Estimated by a model fitted to DFT

NdAlO3(11-20) grown on B6P(10-11) / surrogate r2SCAN+rVV10 / work of separation (WoS) 2.32 J/m^2
Zn(0001) deposited on Ta2C(0001) (anti-CdI2 structure) / surrogate r2SCAN+rVV10 (remark: this method has passed no lab check, and failed one on pairs that react) / interfacial cleavage energy 3.4 J/m^2